Formula & Space group & System & Theory & Remark & Result \\
\hline
DyAgSe2 & Ccc2 & neutral Se vacancy, Se-rich & ML-r2SCAN+rVV10 & - & E_f 2.73 eV \\
potassium lanthanum chloride (K3La2Cl9) & P-1, No. 2 & - & ML-HSE06 & - & high-frequency relative permittivity 2.69 \\
Sc2Cu3F15 & C2 & - & ML-r2SCAN & - & direction-averaged phonon thermal conductivity of the isotopically pure crystal at 300 K from the Boltzmann transport equation with r2SCAN 3.11 W/m-K \\
amorphous Sn7P6Sb6Te81 & - & - & ML-r2SCAN+rVV10 & a learned potential made the glass & energy of formation ΔEf 0.08 eV per atom \\